Surrogate-model predictions

compound  symmetry  system  theory  binding energy (positive = bound) for neutral defects [eV]
monoclinic hafnium dioxide  P2₁/c  defect pair of the N interstitial and substitutional In on the Hf site  surrogate HSE06 hybrid DFT  2.53